single-layer SnS2 supported on Y(10-10); ML-r2SCAN+rVV10; unrelaxed work of separation: 8.66 J/m²
Ag(001) on MgWO4(−111) (wolframite structure); ML-r2SCAN+rVV10 with HSE06 band edges; electron barrier: 0.54 eV